Calculated results with some random noise added

ferroelectric orthorhombic HfO₂, Ti_Hf–Va_O complex by approximate DFT-HSE06 → complex binding energy (Ti_Hf′ + Va_O•• -> (Ti_Hf–Va_O)•, positive = bound) 1.2 eV